# Output of a DFT surrogate

Within ML-r²SCAN+rVV10, amorphous ZrO2-HfO2-Ta2O5-La2O3 (molar ratio 45.1:39.3:12.1:3.5) (remark: a learned potential made the glass) is found to have a formation energy of -3.56 eV/atom. amorphous Sc2Se85Te13 was studied in ML-r²SCAN+rVV10 (remark: a learned potential made the glass), where its formation energy equals 0.07 eV/atom. Within ML-r²SCAN+rVV10, amorphous Al2O3-La2O3-ZrO2 (molar ratio 29.1:28.3:42.5) (remark: a learned potential made the glass) is found to have a formation energy of -3.57 eV/atom. Within ML-r²SCAN+rVV10, amorphous Te0.49Zr0.27Si0.24O1.56N0.3 (remark: a learned potential made the glass) is found to have a formation energy of -2.06 eV/atom.